Learned estimates of DFT results for real and hypothetical materials (not first-principles results).

ML-r2SCAN run on Li₂LuCu₂Te₄(20-1) surface (#12) finished: E_surf = 0.26 J/m^2
ML-GW (G₀W₀@r2SCAN) run on LuSc₂Se₂I₃O (#129) finished: predicted Eg = 2.42 eV
ML-r2SCAN run on BaBeB₄O₈(20-23) surface (#186), from the bulk band edges finished: VBM depth below vacuum = 7.20 eV
ML-r2SCAN run on Hf₂Se₃(110) surface (#15) finished: work function φ = 4.12 eV
ML-r2SCAN run on a-Lu0.5Zr0.24La0.17Ge0.09Ox (remark: a learned potential made the glass) finished: static relative permittivity εr = 18.3
an ML model of a learned potential run on a-Si₀.₄₉Y₀.₂₉Ta₀.₁₄Sc₀.₀₈O₁.₈₈₅ finished: mass density = 4.10 g/cc
ML-r2SCAN+D4 run on In₃Ga₃Sb₂Te₁₂(10-10) surface (#162) finished: E_surf = 0.26 J/m^2
ML-HSE06 run on USe₂Br (#63) finished: predicted Eg = 0.07 eV